At the ML-r2SCAN level, an amorphous SiO2/HfO2 gate stack with 50% Ge–50% U oxide dipole layer (remark: a learned potential made the glass; this method failed a lab check; the HfO2 is largely crystalline) shows a threshold voltage shift of -0.202 V.
According to ML-r2SCAN, an amorphous SiO2/HfO2 gate stack with 50% Gd–50% Mo oxide dipole layer (remark: a learned potential made the glass; this method failed a lab check; the HfO2 is largely crystalline) has a threshold voltage shift of -0.275 V.
According to ML-r2SCAN, an amorphous SiO2/HfO2 gate stack with 50% Ba–50% Cs oxide dipole layer (remark: a learned potential made the glass; this method failed a lab check; the HfO2 is largely crystalline) has a threshold voltage shift of -1.845 V.
At the ML-r2SCAN level, an amorphous SiO2/HfO2 gate stack with 75% Th–25% Eu oxide dipole layer (remark: a learned potential made the glass; this method failed a lab check; the HfO2 is largely crystalline) shows a threshold voltage shift of -0.401 V.